The (100) surface of ThPO4 [I41/amd] was studied in ML-DFT (r2SCAN), where its ionization potential equals 5.55 eV.

Within ML-DFT (r2SCAN), the (010) Cs3Al2V3O12 surface [Cc] is found to have an ionization potential of 5.77 eV.

Within ML-DFT (r2SCAN), the (001) Ba3Cl2F4 surface [I4/mmm] is found to have an ionization potential of 7.75 eV.

Within ML-r2SCAN+rVV10, the (100) PtSb2 surface [Pa-3] is found to have an ionization potential of 4.88 eV.